Q: What does ML-DFT-r2SCAN give for the (100) surface of FrPH2 (space group Pmmn) (from the bulk band edges)?
A: The valence band maximum below the vacuum level is 3.66 eV.

Q: What does ML-DFT-r2SCAN give for a (001) slab of Sc10S19 (space group P42/n, tetragonal) (from the bulk band edges)?
A: The valence band maximum below the vacuum level is 5.80 eV.

Task: estimate the ML-DFT-HSE06 result for the (001) surface of SiSnO4 (space group Cmmm) (from the bulk band edges).
Answer: valence band maximum below the vacuum level 8.03 eV

Q: What does ML-DFT-r2SCAN give for a (111) slab of FeSe2 (space group Pa-3, cubic) (from the bulk band edges)?
A: The valence band maximum below the vacuum level is 6.11 eV.

Task: estimate the ML-DFT-HSE06 result for the (011) surface of Ga9Sb7Se9 (space group P-1) (from the bulk band edges).
Answer: valence band maximum below the vacuum level 5.34 eV

Q: What does ML-r2SCAN+U give for the (2-1-13) surface of CaZr(BO3)2 (space group R-3) (from the bulk band edges)?
A: The valence band maximum below the vacuum level is 7.54 eV.

Task: estimate the ML-DFT-r2SCAN result for a (100) slab of Ba2CuScO3S (space group P4/nmm, tetragonal) (from the bulk band edges).
Answer: valence band maximum below the vacuum level 2.87 eV

Q: What does ML-DFT-HSE06 give for the (10-11) surface of Co2O3 (space group R-3c) (from the bulk band edges)?
A: The valence band maximum below the vacuum level is 7.69 eV.

Q: What does ML-DFT-HSE06 give for the (010) surface of La2O3 (space group Pbca) (from the bulk band edges)?
A: The valence band maximum below the vacuum level is 4.79 eV.

Task: estimate the ML-DFT-HSE06 result for a (101) slab of Rb2MgCl4 (space group Pnma, orthorhombic) (from the bulk band edges).
Answer: valence band maximum below the vacuum level 7.74 eV

Task: estimate the ML-DFT-HSE06 result for a (110) slab of Ge4P6N12Se (space group I-43m, cubic) (from the bulk band edges).
Answer: valence band maximum below the vacuum level 7.31 eV

Task: estimate the ML-DFT-r2SCAN result for a (10-1) slab of BaCuSbOSe2 (space group P21/m, monoclinic) (from the bulk band edges).
Answer: valence band maximum below the vacuum level 4.28 eV

Task: estimate the ML-DFT-r2SCAN result for the (100) surface of Fe2AsP3 (space group Pm) (from the bulk band edges).
Answer: valence band maximum below the vacuum level 5.34 eV

Q: What does ML-DFT-HSE06 give for the (02-3) surface of BaCaLaSbO6 (space group P-1) (from the bulk band edges)?
A: The valence band maximum below the vacuum level is 6.62 eV.

Task: estimate the ML-r2SCAN+rVV10 result for a (010) slab of KSnF3 (space group P21/c, monoclinic) (from the bulk band edges).
Answer: valence band maximum below the vacuum level 5.57 eV

Task: estimate the ML-DFT-HSE06 result for the (111) surface of BaMg2(CO3)2F2 (space group Cmcm) (from the bulk band edges).
Answer: valence band maximum below the vacuum level 7.72 eV